Formula	Method	Remark	Elastic modulus [GPa]
amorphous As23Hf22Si47S8	ML-r²SCAN+rVV10	a learned potential made the glass	88
a-HfO2–WO3–Al2O3 (64.1 mol% HfO2, 25.4 mol% WO3, 10.5 mol% Al2O3)	ML-r²SCAN+rVV10	a learned potential made the glass	104
amorphous Ta77Cu23 oxide	ML-r²SCAN+rVV10	a learned potential made the glass	91
a-B44N33Fe23	ML-r2SCAN	a learned potential made the glass; the modulus is about 15% above a fully relaxed glass's	178